Properties predicted by machine learning (not simulated directly):

Crystal & Space group & System & Theory & Remark & Result \\
\hline
SrO & Fm-3m & interstitial Se & an ML model of the study of a defect (r2SCAN, against HSE06's band edges) & further charges may be stable & defect's formation energy in mid-gap, under the growth that favours it 4.89 eV \\
BiB$_2$O$_4$F & P-1 & - & ML-r²SCAN & - & static dielectric constant 11.9 \\
amorphous Be$_{0.8}$Sn$_{0.2}$O$_{1.2}$/GaN interface & - & - & ML-r2SCAN with hybrid band edges & a learned potential made the glass; this method failed a lab check & electron barrier 0.83 eV \\
Cs2GaP3O10 & P21/c & - & ML-r²SCAN & - & hole mass 18.4 m_e \\
SrCaPdAg & Amm2 & - & ML-r²SCAN & - & bulk modulus 39.9 GPa \\
SrMnWO$_6$ & P-1 & - & ML-r²SCAN & - & estimated band gap 2.36 eV \\
ML α-In$_2$Se$_3$ (octahedral In down) contacted by As (0001) & - & - & ML-r2SCAN+rVV10 & - & unrelaxed work of separation 0.29 J/m² \\
Sr2PCl & R-3m & at 300 K & ML-r2SCAN+rVV10 & - & isotopically pure lattice thermal conductivity 2.68 W/(m K) \\
Na$_2$MgCr$_4$InNiS$_{10}$ & P1 & Tb replacing In & ML-r2SCAN with HSE06 band edges & further charges may be stable; 4f levels left out & transition level above valence band (+1/0) 0.28 eV \\
PtSe & Fm-3m & - & ML-r²SCAN & - & estimated band gap 0.00 eV \\
HfNi$_{12}$Ga$_3$ & Im-3m & - & ML-r²SCAN & - & formation energy -0.33 eV/atom \\
non-crystalline Ge$_{30}$As$_{12}$Sb$_5$Te$_{53}$ & - & - & ML-r2SCAN+rVV10 & a learned potential made the glass & density 5.41 g/cm³ \\
PbMoTeO$_6$ & P-42$_1$m & interstitial Si atom, optimal growth conditions for forming the defect & ML-r2SCAN+rVV10 with HSE06 band edges & further charges may be stable & formation energy with Fermi level in mid gap 2.80 eV \\
Mg (0001)/La$_2$O$_3$ (0001) stack & - & - & ML-r2SCAN+rVV10 with HSE06 band edges & - & electron barrier 1.24 eV \\
AlP (001) contacted by ZrRuSi & - & - & ML-r2SCAN with HSE06 band edges & this method failed a lab check & electron barrier 0.52 eV \\
amorphous Ta$_{0.9}$Si$_{0.1}$O$_{2.45}$/ML MoS$_2$ interface & - & - & ML-r2SCAN with hybrid band edges & a learned potential made the glass; this method failed a lab check & electron barrier 1.12 eV \\
U2GeS4 & Pnma & (011) surface, from the bulk band edges & ML-HSE06 & - & ionization energy 5.14 eV \\
YAg on ZnS(001) & - & - & ML-r²SCAN & - & interface energy -2.05 J/m² \\
cubic KMgF$_3$ (100) deposited on hexagonal CuS (0001), lattice match 2 & - & - & ML-r2SCAN+rVV10 & this method failed a lab check & work of separation 0.62 J/m² \\
a-Fe$_{69}$Mo$_8$B$_{23}$ & - & - & ML-r²SCAN & a learned potential made the glass & density 7.59 g/cm³ \\
Cs$_4$AgCl$_3$ & Cmmm & - & ML-r2SCAN+rVV10 & - & bulk modulus 14.1 GPa \\
ErY$_3$Ti$_4$Si$_2$O$_{18}$ & P2$_1$ & - & ML-r2SCAN+rVV10 & - & mean electron effective mass 3.7 m_e \\
cation-ordered rock-salt lithium orthoniobate & - & Ni replacing Li & ML-r2SCAN with HSE06 band edges & further charges may be stable & transition level above valence band (+1/0) 4.03 eV \\
Ga$_{15}$ScO$_{24}$ & C2 & - & ML-r²SCAN & without LO-TO splitting & highest zone-center phonon frequency 757 cm-1 \\